Neural-network predictions for possibly hypothetical materials (not simulated directly)

We ran ML-r²SCAN on HoPdSn (Imm2) and found that its resistivity times mean free path is 26.1 ×10⁻¹⁶ Ω m².

We ran ML-r²SCAN+rVV10 on La$_{2}$Ga$_{6}$Al (P-3m1) and found that its interband ε2 (5 eV) is 7.12.

When La$_{2}$Si$_{2}$O$_{7}$(011) (P2$_{1}$/c) with a VNi$_{3}$(112) (I4/mmm) overlayer is calculated with ML-r²SCAN+rVV10, the interface dipole is 3.31 eV.

When Na4Mg2CuBTe6 (Cmc21) is calculated with ML-r²SCAN, the zero point energy is 28.1 meV/atom.

We ran ML-r²SCAN on Sc$_{18}$Bi$_{3}$Sb$_{3}$Te$_{10}$Se$_{2}$ (C2/m) and found that its states at Fermi level is 0.535 per eV per atom.

When Mg$_{2}$V$_{3}$Ni$_{2}$O$_{11}$ (Imma) is calculated with ML-r²SCAN+U, the elastic constant (C13) is 102 GPa.

When the La$_{2}$BiCuS$_{5}$ (100) surface (Pnma) is calculated with ML-r²SCAN, the estimated gap at face is 1.00 eV.

We ran ML-r²SCAN with HSE06's shift on melt-quenched amorphous Nb$_{2}$O$_{5}$-Ga$_{2}$O$_{3}$-TiO$_{2}$ (molar ratio 32.5:26.2:41.3) (remark: a learned potential made the glass; this method failed a lab check) and found that its refractive index at 633 nm is 2.126.

When SrCa$_{3}$Ac$_{8}$O$_{16}$ (C222$_{1}$) is calculated with ML-HSE06, the reflectance below the gap is 0.100.

We ran ML-r²SCAN on Sc$_{3}$RuIn$_{3}$Pd$_{2}$ (I4/mmm) (remark: probably metallic, and in good metals electrons carry most of the heat) and found that its minimum lattice thermal conductivity is 0.723 W/(m K).

When Ti6BN (C2/m) is calculated with ML-r²SCAN, the interband ε2 (3 eV) is 14.8.

We ran ML-r²SCAN+rVV10 on MgAlSnIr (R3m) and found that its lead of parallel spins over the best other order is 2 meV per magnetic atom.

When ScNbGeC (P6$_{3}$mc) is calculated with ML-r²SCAN, the lowest plasmon is 18.6 eV.

When Y$_{5}$Mo$_{2}$O$_{12}$ (C2/m) is calculated with ML-r²SCAN, the vibrational free energy (100 K) is 63.3 meV/atom.

When TiCu14Si (Pmmm) is calculated with ML-r²SCAN, the interband ε2 (0.5 eV) is 108.

When CoSn$_{4}$ (I4$_{1}$/acd) is calculated with ML-r²SCAN, the interband ε2 (1.25 eV) is 39.7.

When NiGaAlS$_{4}$ (Imma) is calculated with ML-r²SCAN+rVV10 and PBEsol+U, the strongest infrared line's intensity is 569 km/mol.

When CaInIrO$_{6}$ (P-31c) is calculated with ML-r²SCAN+rVV10, the Poisson ratio is 0.308.

When In0.4375Ga0.5625As/In0.125Al0.625Ga0.25As0.4375Sb0.5625 on InP(001) is calculated with ML-HSE06+SOC, the estimated second layer's gap is 1.42 eV.

We ran ML-r²SCAN on Y$_{2}$Hf$_{2}$O$_{5}$S$_{2}$ (I4/mmm) and found that its elastic constant (C13) is 93 GPa.

When Sr$_{2}$PdAu$_{2}$ (Immm) is calculated with ML-r²SCAN, the elastic constant (C13) is 38 GPa.

When Rb$_{3}$Mg$_{5}$Ta$_{2}$Ga$_{3}$O$_{15}$ (P2$_{1}$3) is calculated with ML-r²SCAN, the largest shear d is 4.2 pC/N.

When ScSnF$_{5}$ (Immm) is calculated with ML-r²SCAN, the r2SCAN gap without the coupling is 3.63 eV.

We ran ML-r²SCAN+U on SmAlSb$_{2}$AsO$_{10}$ (P2/c) (at a temperature of 300 K) and found that its lattice thermal conductivity (c) is 5.2 W/(m K).

When a Ge/In$_{0.0625}$Al$_{0.75}$Ga$_{0.1875}$As heterostructure, (001) orientation, at the in-plane lattice constant of InP is calculated with ML-HSE06+SOC, the estimated second layer's gap is 1.63 eV.

We ran ML-r²SCAN on Ba$_{2}$O$_{5}$Mn$_{5}$ (I-42d) and found that its interband ε2 (1.25 eV) is 4.41.

When AlIn$_{2}$Ga$_{9}$O$_{12}$F$_{12}$ (C2) is calculated with ML-r²SCAN, the minimum lattice thermal conductivity is 1.48 W/(m K).

We ran ML-r²SCAN on YCoTiNi$_{2}$ (P321) and found that its interband ε2 (1 eV) is 37.7.

We ran ML-r²SCAN on KTlRuF$_{6}$ (P312) and found that its distance to the next conduction band of its spin is 0.01 eV.

We ran ML-r²SCAN on CuGa$_{3}$TeS$_{4}$ (P1) and found that its density is 4.36 g/cm³.

When AsOF$_{3}$ (arsenic oxide trifluoride) (P2$_{1}$2$_{1}$2$_{1}$) is calculated with ML-HSE06, the electronic polarisability is 4.54 Å³ per formula unit.

When Cs4Sn2OBr10 (Pbca) is calculated with ML-r²SCAN+rVV10, the hole density of states mass is 7.4 m_e.